Estimated by a model fitted to DFT

{"compound": "Fm-3m Pt(111) on Ima2 Ca2Ga2O5(010)", "method": "ML-estimated r2SCAN+rVV10", "remark": "this method failed a lab check: work of separation", "ideal work of separation [J m⁻²]": 1.61}
{"compound": "orthorhombic Co2Si (100)/tetragonal Sn (101) junction", "method": "ML-estimated r2SCAN+rVV10", "ideal work of separation [J m⁻²]": 3.21}
{"compound": "Fm-3m ScS(100) on P63/mmc Nb4AlC3(0001)", "method": "ML-estimated r2SCAN+rVV10", "ideal work of separation [J m⁻²]": 2.28}
{"compound": "tetragonal NbP (001)/hexagonal Pm (0001) junction", "method": "ML-estimated r2SCAN+rVV10", "ideal work of separation [J m⁻²]": 3.3}